{"formula": "In2PtLa", "sg": "P21/m, #11", "xc": "ML-DFT-r2SCAN", "reflectance at a wavelength of 633 nm [%]": 54.7}
{"formula": "Y5PtGa4", "sg": "P4/mmm", "xc": "ML-DFT-r2SCAN", "reflectance at a wavelength of 633 nm [%]": 60.6}
{"formula": "IrZr2Si2", "sg": "P4/mbm, #127", "xc": "ML-DFT-r2SCAN", "reflectance at a wavelength of 633 nm [%]": 49.1}
{"formula": "La7LuSi2As4O2", "sg": "P2/m", "xc": "ML-r2SCAN+rVV10", "reflectance at a wavelength of 633 nm [%]": 33.0}
{"formula": "SnZn3", "sg": "I4/mmm, #139", "xc": "ML-DFT-r2SCAN", "reflectance at a wavelength of 633 nm [%]": 84.0}
{"formula": "AlTi6O3", "sg": "P63/mmc", "xc": "ML-r2SCAN+U", "reflectance at a wavelength of 633 nm [%]": 55.2}
{"formula": "Zn4Mg4La3", "sg": "Immm, #71", "xc": "ML-DFT-r2SCAN", "reflectance at a wavelength of 633 nm [%]": 64.6}
{"formula": "InPd4Y2Si3", "sg": "P-4m2, #115", "xc": "ML-DFT-r2SCAN", "reflectance at a wavelength of 633 nm [%]": 54.6}
{"formula": "GaAu2Ag3", "sg": "Pmm2, #25", "xc": "ML-DFT-r2SCAN", "reflectance at a wavelength of 633 nm [%]": 79.7}
{"formula": "Al2Co3Mg3", "sg": "P63/mcm, #193", "xc": "ML-DFT-r2SCAN", "reflectance at a wavelength of 633 nm [%]": 60.3}
{"formula": "Cu3RhSc2Ge4", "sg": "P-4m2, #115", "xc": "ML-DFT-r2SCAN", "reflectance at a wavelength of 633 nm [%]": 57.7}
{"formula": "Ta2TeS2O2", "sg": "R3m, #160", "xc": "ML-DFT-r2SCAN", "reflectance at a wavelength of 633 nm [%]": 31.5}
{"formula": "Rh5Mg7Y", "sg": "Imm2, #44", "xc": "ML-DFT-r2SCAN", "reflectance at a wavelength of 633 nm [%]": 58.6}
{"formula": "Al4ZrSr", "sg": "P-3m1, #164", "xc": "ML-DFT-r2SCAN", "reflectance at a wavelength of 633 nm [%]": 56.4}
{"formula": "Al3PtPd2Zr3", "sg": "P-62m, #189", "xc": "ML-DFT-r2SCAN", "reflectance at a wavelength of 633 nm [%]": 57.5}
{"formula": "AgPd2Ca2", "sg": "P4/mbm, #127", "xc": "ML-DFT-r2SCAN", "reflectance at a wavelength of 633 nm [%]": 54.3}
{"formula": "Zn4Au3Pd", "sg": "Pmma, #51", "xc": "ML-DFT-r2SCAN", "reflectance at a wavelength of 633 nm [%]": 86.5}
{"formula": "Pu5Y6Ge11C3", "sg": "R-3m, #166", "xc": "ML-DFT-r2SCAN", "reflectance at a wavelength of 633 nm [%]": 48.3}
{"formula": "Sc2PdAg3", "sg": "Pmm2", "xc": "ML-DFT-r2SCAN", "reflectance at a wavelength of 633 nm [%]": 53.0}
{"formula": "Au4WRu12Zr5Mg3La15", "sg": "P4/mmm, #123", "xc": "ML-DFT-r2SCAN", "reflectance at a wavelength of 633 nm [%]": 56.5}
{"formula": "AgPt4La2Te3", "sg": "P-4m2, #115", "xc": "ML-DFT-r2SCAN", "reflectance at a wavelength of 633 nm [%]": 45.9}
{"formula": "MgSi11", "sg": "Cmmm", "xc": "ML-DFT-r2SCAN", "reflectance at a wavelength of 633 nm [%]": 35.8}
{"formula": "Zn8Ni4Mg", "sg": "I4/mmm, #139", "xc": "ML-DFT-r2SCAN", "reflectance at a wavelength of 633 nm [%]": 53.0}
{"formula": "Rh4CuGaAs", "sg": "P4/mmm", "xc": "ML-DFT-r2SCAN", "reflectance at a wavelength of 633 nm [%]": 54.2}
{"formula": "Y6ScIn", "sg": "P4/mmm", "xc": "ML-DFT-r2SCAN", "reflectance at a wavelength of 633 nm [%]": 57.7}
{"formula": "Mg3Ru2PdSn3", "sg": "P-62m", "xc": "ML-DFT-r2SCAN", "reflectance at a wavelength of 633 nm [%]": 45.4}
{"formula": "Rh4Pt2Ca", "sg": "P42/mnm, #136", "xc": "ML-DFT-r2SCAN", "reflectance at a wavelength of 633 nm [%]": 71.5}
{"formula": "Ti2InBa6", "sg": "P-1, #2", "xc": "ML-DFT-r2SCAN", "reflectance at a wavelength of 633 nm [%]": 52.6}
{"formula": "CdTi2C", "sg": "R-3m, #166", "xc": "ML-DFT-r2SCAN", "reflectance at a wavelength of 633 nm [%]": 46.9}
{"formula": "SrYSi5Pd4", "sg": "Fmmm, #69", "xc": "ML-DFT-r2SCAN", "reflectance at a wavelength of 633 nm [%]": 51.0}
{"formula": "ScRhCu2", "sg": "I4/mmm", "xc": "ML-DFT-r2SCAN", "reflectance at a wavelength of 633 nm [%]": 49.6}
{"formula": "Pt3MgSr2Sb4", "sg": "P-4m2, #115", "xc": "ML-DFT-r2SCAN", "reflectance at a wavelength of 633 nm [%]": 36.8}